Estimated by a model fitted to DFT

Q: What does ML-r2SCAN+rVV10 give for a Cmcm TaB(001)/I4₁/a SrAu₂O₄(110) junction (remark: this method failed a lab check: work of separation)?
A: The W_sep is 5.1 J/m^2.

Task: estimate the ML-r2SCAN+rVV10 result for a Pm3̄m YMg(110)/R3̄m MgB₉N(0001) junction (remark: this method failed a lab check: work of separation).
Answer: W_sep 2 J/m^2

Task: estimate the ML-r2SCAN+rVV10 result for Pnma YAlO3(001) on R-3m RbTbSe2(10-14).
Answer: W_sep 0.9 J/m^2

Q: What does ML-r2SCAN+rVV10 give for a film of Sr(001) on Ga-ended Ti₂GaC(0001) (remark: this method has passed no lab check, and failed one on pairs that react)?
A: The W_sep is 1.6 J/m^2.

Q: What does ML-r2SCAN+rVV10 give for a Pnma MoO₃(100)/F4̄3m BeTe(110) junction?
A: The W_sep is 0.8 J/m^2.

Task: estimate the ML-r2SCAN+rVV10 result for a Pm3̄m YAg(111)/P4/mmm TaRu(101) junction.
Answer: W_sep 3 J/m^2

Task: estimate the ML-r2SCAN+rVV10 result for a R3̄m Ba₃P₂O₈(0001)/Pnma GdScO₃(110) junction.
Answer: W_sep 1.3 J/m^2

Q: What does ML-r2SCAN+rVV10 give for a Pmmn Cu₃Al(001)/Im3̄m Na(100) junction?
A: The W_sep is 1.3 J/m^2.

Q: What does ML-r2SCAN+rVV10 give for a P2₁/m ZrTe₃(001)/Fm3̄m NaCl(100) junction (remark: this method failed a lab check: work of separation)?
A: The W_sep is 0.2 J/m^2.

Task: estimate the ML-r2SCAN+rVV10 result for P-6m2 NbN(10-12) on I41/amd Mo2N(100).
Answer: W_sep 4.1 J/m^2

Task: estimate the ML-r2SCAN+rVV10 result for a P4₁32 Ta₃Al₂C(110)/I4/mmm Pt₂Si(100) junction.
Answer: W_sep 4 J/m^2

Q: What does ML-r2SCAN+rVV10 give for a Pmmn Ag₃Sn(100)/Cmmm Ta₅B₆(010) junction?
A: The W_sep is 2.6 J/m^2.

Q: What does ML-r2SCAN+rVV10 give for a P4/mmm NbIr(110)/P4₂/mnm SnO₂(100) junction (remark: this method failed a lab check: work of separation)?
A: The W_sep is 3.1 J/m^2.

Task: estimate the ML-r2SCAN+rVV10 result for P6/mmm CoSn(20-21) on Fddd TiGe2(111).
Answer: W_sep 2.7 J/m^2

Task: estimate the ML-r2SCAN+rVV10 result for a R3̄m Bi₄Se₃(0001)/P6₃/mcm Y₅Si₃(0001) junction.
Answer: W_sep 2.6 J/m^2

Q: What does ML-r2SCAN+rVV10 give for a R3̄m PtCoO₂(011̄2)/Im3̄m Li(110) junction?
A: The W_sep is 2.6 J/m^2.